The following values are all machine-learning estimates of the named functional's results, rather than calculations or measurements. Some random noise has been added.

We consider a single P atom replacing Si placed at the ZrGe2-on-Si(001) interface (remark: an idealized interface), for which the ML-r2SCAN segregation energy is about -0.8 eV.
For a system consisting of a single Ta interstitial at an interface site in the TaB2/Si(001) stack (remark: an idealized interface), the ML-r2SCAN bulk-to-interface segregation energy is -2.74 eV.
If ML-r2SCAN is used for the CoSi/Si(111) heterointerface hosting the In_Si substitutional defect (remark: an idealized interface), the resulting dopant segregation energy (best interface site relative to the semiconductor interior, negative if the interface is preferred) is about -1.2 eV.
Using ML-r2SCAN, we find that the interface segregation energy (lowest-energy interface site minus semiconductor bulk site) for Ge occupying one Si site at the interface that Si(110) forms with Mo3Ga (remark: an idealized interface) is about -0.1 eV.
For the dopant segregation energy for a single Be atom replacing Si at the plane of contact between TiAl (L10) and Si(111) (remark: an idealized interface), the ML-r2SCAN value is -1.8 eV.
Checked the ML-r2SCAN interface segregation energy for a substitutional Te atom where amorphous Sc0.6La0.4O1.5 meets Si(001) (remark: an idealized interface; a learned potential made the glass) and got about -0.85 eV.
We report the ML-r2SCAN interface segregation energy (lowest-energy interface site minus semiconductor bulk site) for the NiSi/SiGe(001) heterointerface hosting an interstitial F atom (remark: an idealized interface) as -1.0 eV.
In the ML-r2SCAN description of H at an interstitial site at the interface of Ge(111) with an overlayer of Nb3Au2 (remark: an idealized interface), the segregation energy (minimum dopant energy over interface sites minus its energy within the semiconductor) is -1.4 eV.
The ML-r2SCAN functional places the segregation energy (final minus initial energy as the dopant leaves the semiconductor interior for the best interface site) for the Pt interstitial where Hf5Ge3 meets Si(111) (remark: an idealized interface) at -3.01 eV.
Question: For an extra Sc atom between lattice sites at the plane of contact between PdBi2 and SiGe(110) (remark: an idealized interface), what is the segregation energy (final minus initial energy as the dopant leaves the semiconductor interior for the best interface site) in ML-r2SCAN? Answer: about -2.6 eV.
Evaluating the segregation energy per atom (most stable interface position minus a position inside the semiconductor) for the La5Si3/Ge(111) interface with an extra Pd atom between lattice sites (remark: an idealized interface) with ML-r2SCAN gives -2.05 eV.
The ML-r2SCAN number for the bulk-to-interface transfer energy (dopant energy at the best interface site minus that in the semiconductor) of an interface between ScAs and Si(001) containing a single W interstitial (remark: an idealized interface) is -1.9 eV.
Within ML-r2SCAN, the dopant segregation energy for Al substituting for Si at the plane of contact between Ni3B and Si(110) (remark: an idealized interface) comes to -1.5 eV.
Applied to an extra Ti atom between lattice sites at the buried interface of Hf5Si3-covered Ge(110) (remark: an idealized interface), ML-r2SCAN gives the best-site segregation energy as about -3.1 eV.
Within the ML-r2SCAN approximation, the interface segregation energy for Al at an interstitial site at the CuAl2/Si(001) interface (remark: an idealized interface) takes the value about -2.2 eV.
Going by ML-r2SCAN, the minimum segregation energy (interface minus semiconductor interior, at the most favourable site) for one Mg atom in place of a host Si atom at the plane of contact between TiPdGe and SiGe(001) (remark: an idealized interface) should be -1.60 eV.
Checked the ML-r2SCAN energy of segregation (dopant at the optimal interface site minus dopant in the semiconductor) for an interface between V3Pd (relaxed from COD 1523039) and Si(111) containing the Zr_i defect (remark: an idealized interface) and got -3.44 eV.
In this work, the bulk-to-interface segregation energy for the Al interstitial at the interface between PdSi (MnP type) and Ge(111) (remark: an idealized interface) at the ML-r2SCAN level is -3.44 eV.
